Surrogate-model predictions

We ran estimated HSE06 on Fe substituting for Zn paired with N replacing an O atom in wurtzite ZnO in P63mc and found that its neutral complex dissociation energy is 1.52 eV. We ran estimated HSE06 on Be on Zr's site next to Fe on Zr's site in monoclinic ZrO2 and found that its complex binding energy, Be_Zr(0) + Fe_Zr(-1) → Be_Zr–Fe_Zr(-1) is 0.71 eV. When a single Cu interstitial in the first coordination shell of an extra Ga atom between lattice sites in α-GaN is calculated with ML-predicted HSE06, the energy lowering upon pairing, Cu_i(+1) + Ga_i(+3) → Cu_i–Ga_i(+4) is -0.85 eV. When a nearest-neighbor pair of a vacant As site and Ti at a Ga site in zinc-blende GaAs is calculated with estimated HSE06, the binding energy evaluated at the conduction band's bottom is 0.8 eV. When Sc substituting for Hf with the I-on-O substitution as its nearest neighbour in monoclinic HfO2 is calculated with estimated HSE06, the binding energy when E_F lies at the host's own trapped hole's level is 1.77 eV. We ran ML-estimated HSE06 on the nearest-neighbour pair of B on the Si sublattice and one Pd atom in place of a host C atom in 4H-SiC and found that its binding energy of the complex formed via B_Si(0) + Pd_C(+2) → B_Si–Pd_C(+2) is 2.76 eV. When the nearest-neighbour configuration of substitutional Zn on the Ce site and the In_Ce substitutional defect in fluorite CeO2 is calculated with surrogate HSE06, the binding energy (positive if they attract) (In_Ce(+1) + Zn_Ce(+1) → In_Ce–Zn_Ce(+2)) is 0.81 eV. When As on the O sublattice directly beside Hf on the Si sublattice in alpha-quartz SiO2 in P3221 is calculated with ML-HSE06, the association energy for As_O(+1) + Hf_Si(0) → As_O–Hf_Si(+1) is 0.88 eV. We ran ML-estimated HSE06 on N occupying one Se site adjacent to P occupying one Se site in bulk 2H-WSe2 and found that its charge-conserving binding energy for N_Se(0) + P_Se(0) → N_Se–P_Se(0) is 0.37 eV. We ran estimated HSE06 on the N_B-Mn_i pair in bulk hexagonal BN and found that its fixed-charge binding energy for N_B(-1) + Mn_i(0) → N_B–Mn_i(-1) is 3.58 eV. When the first-neighbour pair formed by N at an interstitial site and one Mg atom in place of a host C atom in C in Fd-3m is calculated with surrogate HSE06, the binding energy of the +1 complex is 4.59 eV. We ran surrogate HSE06 on the nearest-neighbour pair of interstitial H and Sn on the Ti sublattice in anatase (TiO2) and found that its reaction energy gain for Sn_Ti(0) + H_i(+1) → Sn_Ti–H_i(+1) is 0.01 eV. When the Sr_Zn substitutional defect immediately neighbouring Zn on the Ga sublattice in crystalline InGaZnO4, with Ga and Zn ordered in rows is calculated with ML-predicted HSE06, the Fermi-level-dependent binding energy at mid-gap is 0.04 eV. When Si occupying one La site in the first coordination shell of a single Si atom replacing La in hexagonal La2O3 in P-3m1 is calculated with surrogate HSE06, the binding energy, neutral complex from neutral partners is 0.96 eV. When C on O's site next to C on Sn's site in tetragonal rutile SnO2 is calculated with ML-predicted HSE06, the Fermi-level-dependent binding energy at mid-gap is 3.88 eV. We ran ML-predicted HSE06 on one P atom in place of a host Si atom and S substituting for Si side by side in zinc-blende SiGe (an ordered alloy) and found that its defect-pair binding energy for P_Si(+1) + S_Si(+1) → P_Si–S_Si(+2) is -0.15 eV. We ran ML-HSE06 on Cl on O's site next to interstitial Na in bixbyite In2O3 and found that its neutral complex dissociation energy is -0.29 eV. We ran ML-predicted HSE06 on a complex of Al on the Hf site and P in place of one Hf atom in Hf0.5Zr0.5O2 in hafnia's polar orthorhombic form, with Hf and Zr in alternate (001) planes and found that its binding energy (positive if they attract) (Al_Hf(-1) + P_Hf(+1) → Al_Hf–P_Hf(0)) is 0.71 eV. We ran ML-predicted HSE06 on Ti occupying one Al site adjacent to a single Cd atom replacing Al in wurtzite AlN and found that its binding energy (positive if they attract) (Fermi level at the conduction band's bottom) is -0.46 eV. When the nearest-neighbour pair of Ga on the Si sublattice and Se at a site normally held by Si in diamond cubic Si in Fd-3m is calculated with ML-estimated HSE06, the defect-pair binding energy for Ga_Si(-1) + Se_Si(+1) → Ga_Si–Se_Si(0) is 0.99 eV. When a Sr atom occupying an Al site beside La at an Al site in α-Al2O3 is calculated with ML-predicted HSE06, the binding energy (positive if they attract) (La_Al(+1) + Sr_Al(+1) → La_Al–Sr_Al(+2)) is 0.43 eV. We ran ML-HSE06 on the C_Sn-F_O pair in litharge-type SnO and found that its pair binding energy (C_Sn(0) + F_O(+1) → C_Sn–F_O(+1)) is 0.56 eV. We ran ML-predicted HSE06 on the first-neighbour pair formed by Sc occupying one Si site and the Si vacancy in β-Si3N4 and found that its fixed-charge binding energy (q = -5) is -1.27 eV. We ran surrogate HSE06 on Zr on Ga's site next to interstitial Li in β-Ga2O3 and found that its binding energy (positive if they attract) (Zr_Ga(+1) + Li_i(+1) → Zr_Ga–Li_i(+2)) is -0.39 eV.